{"formula": "Ca2In3Si2", "sg": "C2/m", "xc": "ML-DFT-r2SCAN", "compression modulus [GPa]": 50.4}
{"formula": "In0.5625Ga0.4375As0.3125P0.6875/AlAs0.9375Sb0.0625 on InP(001)", "xc": "ML-HSE06 with spin–orbit coupling", "remark": "this method failed a lab check", "valence-band offset (In₀.₅₆₂₅Ga₀.₄₃₇₅As₀.₃₁₂₅P₀.₆₈₇₅ minus AlAs₀.₉₃₇₅Sb₀.₀₆₂₅) [eV]": 0.11}
{"formula": "BaTaVO6", "sg": "P21", "xc": "ML-r2SCAN+rVV10", "remark": "without LO-TO splitting", "maximum zone-center phonon frequency (no LO-TO splitting) [cm^-1]": 928}
{"formula": "amorphous Cu64Nb36 oxide", "xc": "ML-r2SCAN with HSE06's shift", "remark": "a learned potential made the glass; this method failed a lab check", "predicted optical gap E_opt from Tauc extrapolation [eV]": 3.70}
{"formula": "tetragonal Fe₂Re₇N₁₄", "sg": "No. 139", "xc": "ML-DFT-r2SCAN", "compression modulus [GPa]": 250}
{"formula": "monoclinic Ba₂Ir₃O₈", "sg": "No. 12", "case": "neutral V_Ir, Ir-rich growth conditions", "xc": "ML-DFT-r2SCAN", "formation energy [eV]": 1.56}
{"formula": "crystalline AgZr/a-HfO₂ stack", "xc": "ML-DFT-r2SCAN", "remark": "a learned potential made the glass; this method failed a lab check", "Φ_m,eff [eV]": 3.57}
{"formula": "triclinic NaClO₂·3H₂O", "sg": "No. 2", "xc": "ML-DFT-HSE06", "ε_∞": 2.15}
{"formula": "trigonal C₁₆H₁₂Ag₂O₅", "sg": "No. 164", "xc": "ML-DFT-HSE06", "predicted band gap [eV]": 3.36}
{"formula": "triclinic SrY₂Si₃O₁₀", "sg": "No. 2", "case": "Zr_Y", "xc": "ML-r2SCAN with HSE06 band edges", "remark": "further charges may be stable", "(0/-1) thermodynamic transition level above the valence band edge [eV]": 6.39}
{"formula": "Mo₃Tl/a-SiO₂ stack", "xc": "ML-DFT-r2SCAN", "remark": "a learned potential made the glass", "unrelaxed work of separation [J/m^2]": 0.32}
{"formula": "GaCrTe3", "sg": "Pnma", "xc": "ML-r2SCAN+rVV10 and PBEsol", "static k value": 14.4}